# Estimates from a network trained on simulations for known or invented materials

ML-r²SCAN+rVV10 run on cubic germanium telluride (100)/tin dioxide (110) interface, coincidence cell 3 (remark: this method failed a lab check) finished: W_sep = 1.0 J/m2
ML-r²SCAN+rVV10 run on Cmcm TiSi2(010) on F-43m CdTe(100), fit 2 (remark: this method failed a lab check) finished: W_sep = 1.3 J/m2
ML-r²SCAN+rVV10 run on lanthanum oxytelluride (103)/tin dioxide (100) interface, coincidence cell 2 (remark: this method failed a lab check) finished: W_sep = 1.1 J/m2
ML-r²SCAN+rVV10 run on P-6m2 NbN(10-10) on P4/mmm Ca3BN3(110) (remark: this method failed a lab check) finished: W_sep = 1.4 J/m2
ML-r²SCAN+rVV10 run on I-42d CuGaS2(110) on Imma Zn2SnO4(001) [spinel (100)] (remark: this method failed a lab check) finished: W_sep = 1.1 J/m2
ML-r²SCAN+rVV10 run on zinc metastannate (11-20)/dysprosium oxide (110) interface (remark: this method failed a lab check) finished: W_sep = 2.0 J/m2
ML-r²SCAN+rVV10 run on ceria (111)/calcium cyanamide (01-12) interface (remark: this method failed a lab check) finished: W_sep = 1.1 J/m2
ML-r²SCAN+rVV10 run on lead sulfide (100)/lithium orthotantalate (010) interface (remark: this method failed a lab check) finished: W_sep = 0.6 J/m2
ML-r²SCAN+rVV10 run on copper(I) chloride (110)/LuNiSb (110) interface (remark: this method failed a lab check) finished: W_sep = 1.4 J/m2
ML-r²SCAN+rVV10 run on titanium disilicide (001) (Cmcm)/SrCuAs (10-10) interface (remark: this method failed a lab check) finished: W_sep = 1.4 J/m2
ML-r²SCAN+rVV10 run on manganese aluminum (001)/diplatinum silicide (112) interface (remark: this method failed a lab check) finished: W_sep = 3.8 J/m2
ML-r²SCAN+rVV10 run on tin (100)/ditantalum nitride (10-10) interface (remark: this method failed a lab check) finished: W_sep = 2.6 J/m2
ML-r²SCAN+rVV10 run on zinc telluride (110)/tantalum monoboride (010) interface (remark: this method failed a lab check) finished: W_sep = 2.5 J/m2
ML-r²SCAN+rVV10 run on palladium monogermanide (101)/SrCaSi (100) interface, coincidence cell 2 (remark: this method failed a lab check) finished: W_sep = 1.7 J/m2
ML-r²SCAN+rVV10 run on Pa-3 SrN2O6(100) on I-42d CuInS2(110) (remark: this method failed a lab check) finished: W_sep = 0.3 J/m2
ML-r²SCAN+rVV10 run on sodium (110)/Bi2Te2S (0001) interface, coincidence cell 2 (remark: this method failed a lab check) finished: W_sep = 0.7 J/m2
ML-r²SCAN+rVV10 run on sodium (100)/zinc diphosphide (001) interface (remark: this method failed a lab check) finished: W_sep = 0.8 J/m2
ML-r²SCAN+rVV10 run on SrZn2As2 (0001)/aluminum phosphide (100) interface (remark: this method failed a lab check) finished: W_sep = 1.3 J/m2
ML-r²SCAN+rVV10 run on F-43m CuCl(110) on Pm-3m NdZn(110) (remark: this method failed a lab check) finished: W_sep = 1.9 J/m2
ML-r²SCAN+rVV10 run on Fm-3m CsF(100) on I41md TaAs(001) (remark: this method failed a lab check) finished: W_sep = 1.2 J/m2
ML-r²SCAN+rVV10 run on yttrium oxyfluoride (0001)/copper (100) interface, coincidence cell 4 (remark: this method failed a lab check) finished: W_sep = 0.6 J/m2
ML-r²SCAN+rVV10 run on LaAsTe (001)/BaAgSb (10-10) interface (remark: this method failed a lab check) finished: W_sep = 0.7 J/m2
ML-r²SCAN+rVV10 run on Im-3m Li(100) on Fm-3m CaTe(100) (remark: this method failed a lab check) finished: W_sep = 0.5 J/m2
ML-r²SCAN+rVV10 run on antimony triiodide (01-12)/InGaP2 (100) [zincblende (110)] interface (remark: this method failed a lab check) finished: W_sep = 0.4 J/m2